Estimates, from a fitted model

Table. ML-estimated in-plane lattice constant [Å].
rhombohedral RbCa$_2$CoBr$_2$O$_3$ (R32) is 5.43
hexagonal Ru$_3$Al (P6$_3$/mmc) is 4.63
DyFe0.83Al2.17 (#194) is 7.4
rhombohedral bismuth arsenide (R3m) is 4.25
tetragonal KLiCoS$_2$ (I4/mmm) is 4.15
cubic K$_{0.2}$Cs$_{0.8}$CaF$_3$ (Pm$\bar{3}$m) is 4.84
rhombohedral VSe$_{1.98}$S$_{0.02}$ (R3m) is 3.34
CsInSn2Te6 (R-3m) is 9.9
rhombohedral SrPdF$_6$ (R$\bar{3}$) is 6.22
Pb2Ag2Nd (#139) is 4.59
cubic HfV (Im$\bar{3}$m) is 3.53
rhombohedral CoCuF$_6$ (R$\bar{3}$m) is 4.75
trigonal RbMnGaF$_6$ (P321) is 8.6
tetragonal LaLiSb$_2$ (P4/nmm) is 4.41
Ba3O9Y4 (R3) is 6.27
cubic SrHo$_2$Se$_4$ (I$\bar{4}$3d) is 9.6
tetragonal tricobalt phosphide (I$\bar{4}$) is 9.5
hexagonal CaZnSi (P6$_3$/mmc) is 4.22
tetragonal Ba$_4$Mn$_3$Br$_2$O$_8$ (I4/mmm) is 4.80
cubic Rb$_{0.97}$Ni$_{0.86}$V$_{1.14}$F$_6$ (Fd$\bar{3}$m) is 9.7
rhombohedral SrMo$_6$Se$_8$ (R$\bar{3}$) is 9.7
trigonal KBa$_7$Si$_3$O$_{12}$F$_3$ (P31c) is 9.1
hexagonal SrAg$_{0.9}$Cu$_{0.1}$Sb (P6$_3$/mmc) is 4.72
hexagonal ZrSnRu (P$\bar{6}$2c) is 7.4
trigonal BaFeV$_2$Ag$_2$O$_8$ (P$\bar{3}$) is 5.50
Ag2NdClO4 (#123) is 4.58
cubic Cd$_{0.18}$TePb$_{0.82}$ (Fm$\bar{3}$m) is 7.0
Ca3Co3As7 (P63/m) is 6.00
rhombohedral Rb$_{0.17}$La$_{2.83}$Sb$_2$Au$_3$ (R$\bar{3}$m) is 5.87
Cr7InFe4Ge12 (P4/m) is 6.28
tetragonal dipotassium tetrasulfide (I$\bar{4}$2d) is 9.2
cubic CaCo$_4$Sb$_{12}$ (Im$\bar{3}$) is 9.3